crystal  symmetry  case  theory  result
Li10Au3Zn4GaAl2As10  C222, no. 21  -  ML-DFT-HSE06  heat of formation -0.59 eV atom⁻¹
magnesium arsenate (Mg3(AsO4)2)  P21/c, no. 14  (010) surface plane, from the bulk band edges  ML-DFT-r2SCAN  IP 7.40 eV